Estimates for ideal, clean interfaces

When Cmc21 HfGeTe4(010) on I4mm BaSrTi2O6(100) [perovskite (110)] is calculated with ML-estimated r2SCAN+rVV10, the interfacial work of separation is 0.3 J/m2. When Pd₇Se₂(101̄) grown on Sr₄P₂O(001) is calculated with ML-estimated r2SCAN+rVV10 (remark: this method failed a lab check: work of separation), the interfacial work of separation is 1.9 J/m2.